amorphous Cr79Pd21 oxynitride with 49% N
functional: ML-r2SCAN with HSE06's shift
remark: a learned potential made the glass; this method failed a lab check
predicted E_g (Tauc): 2.8 eV

amorphous Ge26Si15As15Te44
functional: ML-r2SCAN with HSE06's shift
remark: a learned potential made the glass; this method failed a lab check
predicted E_g (Tauc): 0.7 eV